| Formula | Symmetry | Functional | Result |
|---|---|---|---|
| CsNaS | P4/nmm | ML-DFT-r2SCAN | cohesive energy Ec 2.9 eV/atom |
| Li9Ga3Si3H22 | P-1 | ML-r2SCAN shifted to the HSE06 gap | theoretical maximum power conversion efficiency of a 0.5 μm thick solar cell from direct absorption 1 % |